## BaUO4 (space group Pbcn), O vacancy
ML-r2SCAN with HSE06 band edges results
remark: further charges may be stable
(+1/0) thermodynamic transition level above the valence band edge: 3.20 eV

## YBeTl3Bi2F14 (space group R3m)
ML-HSE06 hybrid DFT results
estimated VBM–CBM gap: 5.47 eV

## Y2Pt7GeP3 (space group I-4m2), (001) surface
ML-r2SCAN meta-GGA results
work function: 4.78 eV

## Si-Al-O-N glass (cation ratio Si:Al = 75:25, N/(N+O) = 0.38)
ML-HSE06 hybrid DFT results
remark: a learned potential made the glass
estimated E$_g$ including tail states: 4.64 eV

## MgInSiN$_3$ (space group #102)
ML-r2SCAN meta-GGA results
formation energy from the elements: -0.82 eV atom⁻¹

## cubic SrPd$_2$(100) on a γ-Bi$_2$MoO$_6$(120) substrate
ML-r2SCAN+rVV10 results
remark: this method failed a lab check
ideal work of separation: 1.68 J/m^2

## (001)-oriented BiO$_{2}$H$_{2}$F surface (space group P2$_{1}$/m)
ML-r2SCAN meta-GGA results
surface energy σ: 0.24 J/m^2

## In (space group I4/mmm), dilute Sc solute
ML-r2SCAN meta-GGA results
solution energy referenced to the solute's elemental chemical potential: -0.90 eV

## Mg4ZnCd2B2S10 (space group Cc)
ML-r2SCAN meta-GGA results
high-frequency dielectric constant ε$_∞$ (r2SCAN): 4.68

## MoN on SiGe(001)
ML-r2SCAN with HSE06 band edges results
remark: this method failed a lab check
n-SBH: 0.76 eV

## YScO$_3$/CaHfO$_3$ heterostructure, pseudomorphic on PbSnO$_3$(001)
an ML model of a dielectric-dependent hybrid + spin-orbit coupling results
remark: this method failed a lab check
conduction band offset ΔE$_c$ (positive if lower in YScO$_3$): -0.28 eV

## NbV$_6$S$_8$ (space group #148)
ML-r2SCAN meta-GGA results
estimated VBM–CBM gap: 0.00 eV

## ordered LiZrCuTe$_2$Se$_{0.5}$S$_{0.5}$ (space group #2), calculated at 300 K
ML-r2SCAN meta-GGA results
κ$_L$ (isotopically pure): 1.90 W/m·K

## ordered Na$_{1.5}$K$_{0.5}$LiFeF$_6$ (space group #224)
ML-r2SCAN, quasi-harmonic to first order results
r2SCAN-calculated average linear thermal expansivity at T = 300 K: 35.2 10⁻⁶/K

## Sr$_2$CrTcO$_6$ (space group #148)
ML-r2SCAN+U results
bulk elastic modulus: 176 GPa

## Sr$_5$Ti$_5$Si$_6$N$_{18}$ (space group #122), $\mathrm{Sr_{i}}$
ML-HSE06 hybrid DFT results
remark: further charges may be stable
(+1/0) thermodynamic transition level above the valence band edge: 3.23 eV

## CaPtCd (space group #62)
ML-r2SCAN meta-GGA results
shear modulus G: 27.2 GPa

## InGaAs (31.25% In)/GaAsSb (12.5% Sb) heterostructure, pseudomorphic on AlP$_{0.75}$Sb$_{0.25}$(001)
ML-HSE06 + spin-orbit coupling results
remark: this method failed a lab check
conduction band offset ΔE$_c$ (positive if lower in In$_{0.3125}$Ga$_{0.6875}$As): 0.25 eV

## SrNi$_2$GeN (space group #63), (001) facet
ML-r2SCAN meta-GGA results
work function: 2.77 eV

## In0.3125Ga0.6875As0.75Sb0.25/ZnS0.375Te0.625 on InP(001)
ML-HSE06 + spin-orbit coupling results
remark: this method failed a lab check
valence band offset ΔE$_v$ (positive if lower in ZnS$_{0.375}$Te$_{0.625}$): 0.57 eV

## cesium tetrathiomolybdate (Cs$_2$MoS$_4$) (space group #62)
ML-r2SCAN+rVV10 results
bulk elastic modulus: 17.5 GPa

## CdNi$_2$V$_2$S$_8$ (space group #185)
ML-PBEsol+U results
remark: without LO-TO splitting
highest optical phonon frequency at Γ: 480 1/cm

## Gd$_7$InS$_8$O$_{24}$F$_8$ (space group #4), (001) facet, from the bulk band edges
ML-HSE06 hybrid DFT results
valence band maximum below the vacuum level: 7.89 eV

## germanium titanium oxide glass (Ge$_{0.96}$Ti$_{0.04}$O$_2$)
an ML model of a learned potential results
density: 3.13 g/cm³